Estimated by a model fitted to DFT

With surrogate r2SCAN+rVV10, we obtain for the rutile-type iridium oxide (110)/chromium(110) interface (remark: this method has passed no lab check, and failed one on pairs that react) a reversible work per unit area to separate the interface into two free surfaces of 4.3 J m⁻².
Calculations on a cubic HfRu(100)/cubic VRh3(100) junction with surrogate r2SCAN+rVV10 yield a work per unit area to separate the interface into two free surfaces of 5.1 J m⁻².
Calculations on Pm-3m HoHg(111) on I-42d CuPN2(100) with surrogate r2SCAN+rVV10 (remark: this method failed a lab check: work of separation) yield a work per unit area to separate the interface into two free surfaces of 3.8 J m⁻².
Calculations on a cubic Pd3Sn(111)/rhombohedral sodium nitrate (0001) junction with surrogate r2SCAN+rVV10 (remark: this method failed a lab check: work of separation) yield a work per unit area to separate the interface into two free surfaces of 0.4 J m⁻².
Calculations on the B-terminated aluminium diboride-type zirconium diboride (0001)/palladium(111) interface with surrogate r2SCAN+rVV10 (remark: this method has passed no lab check, and failed one on pairs that react) yield a reversible work per unit area to separate the interface into two free surfaces of 4.7 J m⁻².
With surrogate r2SCAN+rVV10, we obtain for a hexagonal Zr2InN(0001)/cubic ZrCoBi(110) junction (remark: this method failed a lab check: work of separation) a work per unit area to separate the interface into two free surfaces of 3.2 J m⁻².
With surrogate r2SCAN+rVV10, we obtain for a cubic thorium monophosphide (100)/orthorhombic thallium fluoride (100) junction (remark: this method failed a lab check: work of separation) a work per unit area to separate the interface into two free surfaces of 0.5 J m⁻².
With surrogate r2SCAN+rVV10, we obtain for a cubic potassium auride oxide (110)/cubic zinc sulfide (110) junction a work per unit area to separate the interface into two free surfaces of 0.6 J m⁻².
Calculations on a cubic Cu3Au(100)/cubic silver(100) junction with surrogate r2SCAN+rVV10 yield a work per unit area to separate the interface into two free surfaces of 2.8 J m⁻².
Calculations on a cubic Nb3Pt(110)/hexagonal Ti2AlN(0001) junction with surrogate r2SCAN+rVV10 yield a work per unit area to separate the interface into two free surfaces of 4.9 J m⁻².
Calculations on a tetragonal pentatungsten trisilicide (100)/orthorhombic SrCaSn(100) junction with surrogate r2SCAN+rVV10 (remark: this method failed a lab check: work of separation) yield a work per unit area to separate the interface into two free surfaces of 2 J m⁻².
Calculations on a tetragonal barium hydride bromide (001)/cubic barium stannate (100) junction with surrogate r2SCAN+rVV10 yield a work per unit area to separate the interface into two free surfaces of 0.5 J m⁻².
Calculations on the C40-type tantalum disilicide (10−11)/titanium(0001) interface with surrogate r2SCAN+rVV10 (remark: this method has passed no lab check, and failed one on pairs that react) yield a reversible work per unit area to separate the interface into two free surfaces of 4.3 J m⁻².
With surrogate r2SCAN+rVV10, we obtain for a rhombohedral ZnPtF6(01-12)/cubic K3OI(110) junction a work per unit area to separate the interface into two free surfaces of 0.9 J m⁻².
Calculations on a monoclinic lanthanum tantalate (100)/tetragonal silver zinc tin sulfide (001) junction with surrogate r2SCAN+rVV10 yield a work per unit area to separate the interface into two free surfaces of 0.7 J m⁻².
With surrogate r2SCAN+rVV10, we obtain for a tetragonal pentavanadium trisilicide (110)/tetragonal Ca4As2O(001) junction (remark: this method failed a lab check: work of separation) a work per unit area to separate the interface into two free surfaces of 1.5 J m⁻².
With surrogate r2SCAN+rVV10, we obtain for a monoclinic Sb2AsS2(20-1)/tetragonal cadmium tin arsenide (100) junction a work per unit area to separate the interface into two free surfaces of 0.2 J m⁻².
Calculations on an orthorhombic palladium monosilicide (101)/hexagonal SrIn2P2(0001) junction with surrogate r2SCAN+rVV10 (remark: this method failed a lab check: work of separation) yield a work per unit area to separate the interface into two free surfaces of 2 J m⁻².
With surrogate r2SCAN+rVV10, we obtain for P4/mmm FeNi(001) on Im-3m Fe(100) a work per unit area to separate the interface into two free surfaces of 5.1 J m⁻².
Calculations on a cubic zinc sulfide (110)/orthorhombic Sr2GeSe4(010) junction with surrogate r2SCAN+rVV10 yield a work per unit area to separate the interface into two free surfaces of 0.5 J m⁻².
Calculations on Pm-3m LaPb3(100) on Cmcm CaAg(111) with surrogate r2SCAN+rVV10 yield a work per unit area to separate the interface into two free surfaces of 1.3 J m⁻².
With surrogate r2SCAN+rVV10, we obtain for a tetragonal thorium oxytelluride (001)/monoclinic arsenic telluride (100) junction a work per unit area to separate the interface into two free surfaces of 0.2 J m⁻².
Calculations on the rock salt-type potassium bromide (110)/lanthanum(001) interface with surrogate r2SCAN+rVV10 (remark: this method failed a lab check: a work of adhesion's change between two substrates) yield a reversible work per unit area to separate the interface into two free surfaces of 0.5 J m⁻².
Calculations on an orthorhombic scandium monogermanide (111)/cubic lithium bromide (110) junction with surrogate r2SCAN+rVV10 (remark: this method failed a lab check: work of separation) yield a work per unit area to separate the interface into two free surfaces of 0.4 J m⁻².